Estimated by a model fitted to DFT

* wurtzite BeO, interstitial Cl atom and the Nb_Be substitutional defect side by side: estimated HSE06 defect-pair binding energy for Nb_Be(+3) + Cl_i(+1) → Nb_Be–Cl_i(+4) -1.91 eV